# ML estimates for known or invented materials

ML-HSE06 predicts that ordered RbTa0.5Nb0.5O3 [R3m, #160] has an electronic permittivity of 4.40.
ML-r2SCAN predicts that Sr2MgPt4As3 [P-4m2] has a plasma frequency of 3.87 eV.